ML estimates for known or invented materials (not first-principles results):

Ti4NbCo14W3 (F-43m, #216) by ML-r²SCAN => Poisson's ratio σ 0.313
LaH2PO3 (Pna21) by ML-r²SCAN => Poisson's ratio σ 0.301
Co2IrN (R3m, #160) by ML-r²SCAN => Poisson's ratio σ 0.305
SrTi2Al20 (Fd-3m) by ML-r²SCAN => Poisson's ratio σ 0.222
Zr2O(VO4)2 (C2/m, #12) by ML-r²SCAN => Poisson's ratio σ 0.346
La2CuO2 (I4/mmm) by ML-r²SCAN => Poisson's ratio σ 0.335
In5Ag8Ge14Te36Pd7 (P4/nmm, #129) by ML-r2SCAN+rVV10 => Poisson's ratio σ 0.325
KZnGa3P4 (R3m, #160) by ML-r²SCAN => Poisson's ratio σ 0.231
Te3Ge2Sb2 (C2/m, #12) by ML-r²SCAN => Poisson's ratio σ 0.266
AlAu5Si (P4/mmm, #123) by ML-r²SCAN => Poisson's ratio σ 0.410
AcN2 (Cmce) by ML-r2SCAN+rVV10 => Poisson's ratio σ 0.310
VBi2AsSe4S5 (P-1) by ML-r2SCAN+rVV10 => Poisson's ratio σ 0.269
ErPdZn (Pnma, #62) by ML-r²SCAN => Poisson's ratio σ 0.383
U2Ti2V2TeSe (P3m1, #156) by ML-r²SCAN => Poisson's ratio σ 0.282
La2NTeF (Pna2_1, #33) by ML-r²SCAN => Poisson's ratio σ 0.296
YCo2SiP (I4mm, #107) by ML-r²SCAN => Poisson's ratio σ 0.220
Ta3Al2Zn4In5Pd10 (I4/mmm, #139) by ML-r²SCAN => Poisson's ratio σ 0.356
Zr2Se (P4/nmm) by ML-r2SCAN+rVV10 => Poisson's ratio σ 0.254
Rh4NiRu3 (Pmmm) by ML-r²SCAN => Poisson's ratio σ 0.267
MgAg2Au5 (I4/mmm, #139) by ML-r²SCAN => Poisson's ratio σ 0.391
Sc3ZnRu4 (P4/mmm, #123) by ML-r²SCAN => Poisson's ratio σ 0.330
NaTaOCl4 (C2, #5) by ML-r2SCAN+rVV10 => Poisson's ratio σ 0.253
Sb4Co3Rh (Pmmm, #47) by ML-r²SCAN => Poisson's ratio σ 0.282
ScZn4Cu8Pd10Au (F-43m) by ML-r²SCAN => Poisson's ratio σ 0.367